Crystal, Space group, Case, Theory, Adsorption energy of H by HSE06 [eV]
SmPt2B2C, "I4/mmm, no. 139", (105) surface plane, an ML model of the study of adsorption in HSE06 (starting from r2SCAN's structures), -0.80